Estimated by a model fitted to DFT

According to surrogate HSE06, the Mo-O pair (Mo_Hf–O_i) in monoclinic HfO2 has an association energy (E_F at midgap, energy released on pairing) of 0.98 eV.